Approximate values from a learned model for real and hypothetical materials (not first-principles results):

Compound  Space group  Theory  Result
monoclinic Ag4 Ga3 In2 Sr8 Y8  Cm, No. 8  ML-PBEsol + spin-orbit coupling  phonon-limited resistivity at 300 K 169 μΩ cm
orthorhombic In1 N3 Ti4  Pmmm, No. 47  ML-r²SCAN+rVV10  shear modulus 124 GPa